Learned estimates of DFT results for possibly hypothetical materials

Calculations on Sr2In2O5 (No. 12) with ML-r2SCAN yield a band center of the strongest IR absorption of 270 cm^-1.